Estimated by a model fitted to DFT

When a Ca–F defect pair (Ca_Mo–F_i) in 2H-MoS2 is calculated with ML-predicted hybrid DFT (HSE06), the binding energy of the complex for Ca_Mo (q = -1) + F_i (q = -1) -> (Ca_Mo–F_i) (q = -2) (positive means attraction) is 0.41 eV.